Rough figures, taken from calculations and perturbed at random.

This section concerns As on C's site next to Si on C's site in C (Fd-3m), whose transition level above valence band (+1/-1) in approximate r²SCAN is 3.8 eV.
When Cu as an interstitial at the interface of Si0.5Ge0.5 on Si(001) (1.69×10¹⁴ per cm²) (remark: another sort of site lies lower; the alloy is an ordered stand-in) is treated with approximate r²SCAN, the segregation energy (from the interior of Si0.5Ge0.5) is -0.2 eV.
What does approximate r²SCAN give for the segregation energy (from the interior of In0.5Ga0.5P) of cadmium sitting on gallium or indium sites where the In₀.₅Ga₀.₅P layer meets the underlying GaAs(001) (1.56×10¹⁴ per cm²)? -0.24 eV.
Result for Tc in Co at 400 K, approximate r²SCAN level, free energy of segregation to grain boundaries: about -0.4 eV.
If you need the segregation energy (from the interior of AlN) for interstitial H at the AlN/GaN(0001) interface (2.85×10¹⁴ per cm²), approximate HSE06 gives about -0.05 eV.
Approximate HSE06 transition level above valence band (-1/-2) for O vacancy in ZrSiO4 (I41/amd): 5.74 eV.
In the case of a S–Si defect pair (S_O–Si_Hf) in monoclinic hafnium(IV) oxide (remark: some electrons of S_O–Si_Hf(-2) may be the host's own; a level of S_O–Si_Hf may be missing), the transition level above valence band (0/-2) from approximate r²SCAN is about 4.88 eV.
For the energy relative to the main interface site (in place of Si, in the interior of Si) of C_Ge or C_Si at the interface between Si and the Si₀.₇₅Ge₀.₂₅(001) substrate (1.66×10¹⁴ per cm²) (remark: the alloy is an ordered stand-in), approximate HSE06 yields 0.1 eV.
For the top of the highest hop in which the guest moves of diffusion of the N_O-V_O complex in rhombohedral lanthanum aluminium oxide (No. 167, 1+ charge state), approximate r²SCAN yields about 1.35 eV.
Within the approximate r²SCAN approximation, the migration barrier (along [0 0 1]) for Pd diffusing interstitially in rutile germanium(IV) oxide (No. 136, neutral charge state) takes the value about 0.3 eV.
Method: approximate HSE06; property: transition level below conduction band (+2/+1); structure: a Be–Mg defect pair (Be_B–Mg_B) in h-boron nitride (remark: Be_B–Mg_B(+2) can rearrange into a lower defect; the host may rearrange around Be_B–Mg_B(+1)); value: 5.4 eV.
For the binding energy (positive if they attract) (Fermi level at mid-gap) of an Al–N defect pair (Al_Mg–N_O) in rock-salt magnesium monoxide, approximate HSE06 yields 0.93 eV.
For reference, the approximate HSE06 binding energy (positive if they attract) (between neutral defects) for As on Ga's site next to C on As's site in zinc-blende GaAs (F-43m) is 0.6 eV.
Using approximate r2SCAN+rVV10 with HSE06 band edges, we find that the hole barrier for the ML GaSe/Ru(101̄1) interface (remark: this method failed a lab check: a barrier's change between two contacts, against spectra) is about 1.9 eV.
